Compound, Space group, Theory, Shear modulus [GPa]
Sc9Mn2NbPd12, "I4/mmm, tetragonal", ML-r²SCAN, 34.5
Li3Mg3VW2O12, Pnma, ML-r²SCAN, 77
Mg2Cu9HgGe6, "P-1, triclinic", ML-GGA-PBEsol, 31.7
Ti5SbTe5, C2/m, ML-r²SCAN, 41.6
BaSn2Ge2, "I4/mmm, tetragonal", ML-r²SCAN, 15.3
CaPd5Sb2, "Immm, orthorhombic", ML-r²SCAN, 26.7
Sc3Bi2Te, "P-3m1, trigonal", ML-r2SCAN+rVV10, 39.4
Bi6Zn2Te4Se2S5, "P3m1, trigonal", ML-r2SCAN+rVV10, 19.2
K2BiScTe4, P2/m, ML-r2SCAN+rVV10, 20.1
AgTl2SbTe4, "I-42m, tetragonal", ML-r²SCAN, 9.3
Y10Zr3Ta5Nb12, P4/mmm, ML-r²SCAN, 29.8
Ba2MgO3, "P4cc, tetragonal", ML-r²SCAN, 35.9
Li4TiTe4, "I-42m, tetragonal", ML-r2SCAN+rVV10, 7.5
CoTi3O8, "Pnnm, orthorhombic", ML-r2SCAN+U, 102
S13H14Cl2O2Zn, P21/m, ML-r2SCAN+rVV10, 5.8
Gd3GaAgO6, "Fdd2, orthorhombic", ML-r²SCAN, 47.1
GaIn10Al2, "Fmmm, orthorhombic", ML-r²SCAN, 6.8
LaPtIn2, "Cmcm, orthorhombic", ML-r²SCAN, 31.4
AcCoC, P42/mmc, ML-r²SCAN, 43.9
TaNi4Si, "P21/m, monoclinic", ML-r²SCAN, 81
La3AgGeS7, "P63, hexagonal", ML-r2SCAN+U, 32.9
Y3IrTi3, "Fd-3m, cubic", ML-r²SCAN, 27.7
LiZnCl3, "Pnma, orthorhombic", ML-r²SCAN, 13.4
Cs2BeS2, P21/c, ML-r2SCAN+rVV10, 6.6